Machine-learning estimates, not calculations

Task: estimate the ML-predicted HSE06 result for interstitial O next to Na at an interstitial site in monoclinic HfO2 (remark: shallow levels aren't counted).
Answer: transition level above valence band (+1/-1) 2.14 eV

Q: What does ML-estimated HSE06 give for an extra Ge atom between lattice sites in the first coordination shell of a single S atom replacing Si in SiGe, ordered as zinc blende (the real alloy is random) (remark: shallow levels aren't counted)?
A: The transition level above valence band (+2/0) is 0.34 eV.

Q: What does estimated HSE06 give for the Ge_Zr-Cu_i pair in monoclinic ZrO2 (remark: shallow levels aren't counted)?
A: The transition level above valence band (+2/+1) is 2.44 eV.

Task: estimate the ML-HSE06 result for Sn occupying one Y site and the Te_O substitutional defect on neighbouring sites in cubic Y2O3 (remark: shallow levels aren't counted).
Answer: +3/+1 level relative to the VBM 1.29 eV